Sc3Sn2 [P42/mnm], (101) surface | ML-DFT-r2SCAN | tensile surface stress averaged over directions: 0.77 N/m
AgCuK₂S₄ [I-42m, #121], (1 0 2) surface | ML-DFT-r2SCAN | tensile surface stress averaged over directions: 0.15 N/m
CaCo₂Si₂ [I4/mmm, #139], (0 0 1) surface | ML-DFT-r2SCAN | tensile surface stress averaged over directions: 0.81 N/m
La5V3O7Y6 [Pmmn], (001) surface | ML-DFT-r2SCAN | tensile surface stress averaged over directions: 0.89 N/m
CrNiP₃ [Cmcm, #63], (1 0 0) surface | ML-DFT-r2SCAN | tensile surface stress averaged over directions: 0.51 N/m
MgPo(BO3)2 [R-3], (11-26) surface | ML-DFT-r2SCAN | tensile surface stress averaged over directions: 0.93 N/m
Sb₂US₅ [Pnma, #62], (0 1 1) surface | ML-DFT-r2SCAN | tensile surface stress averaged over directions: 0.29 N/m
La4RhCu3 [Pmm2], (100) surface | ML-DFT-r2SCAN | tensile surface stress averaged over directions: 0.84 N/m
ScLi [P6₃/mmc, #194], (0001) surface | ML-DFT-r2SCAN | tensile surface stress averaged over directions: 0.28 N/m
SrMgAu₂Si [I-4m2, #119], (1 0 3) surface | ML-DFT-r2SCAN | tensile surface stress averaged over directions: 0.54 N/m
ordered Sr₁.₅Ca₁.₅AsP [P6₃/mmc, #194], (0001) surface | ML-r²SCAN+rVV10 | tensile surface stress averaged over directions: 0.02 N/m
SrPdGa₆ [P4/mmm, #123], (1 0 2) surface | ML-DFT-r2SCAN | tensile surface stress averaged over directions: 1.06 N/m
SrWGe₂ [Cmcm, #63], (0 0 1) surface | ML-DFT-r2SCAN | tensile surface stress averaged over directions: 1.15 N/m
GdCoO3 [Pnma], (010) surface | ML-r²SCAN+U | tensile surface stress averaged over directions: -0.39 N/m
LiMnFeSbO6 [C2/m], (11-2) surface | ML-r²SCAN+U | tensile surface stress averaged over directions: 1.25 N/m
Co₃Pd₂Si [Cmmm, #65], (2 2 1) surface | ML-DFT-r2SCAN | tensile surface stress averaged over directions: 2.38 N/m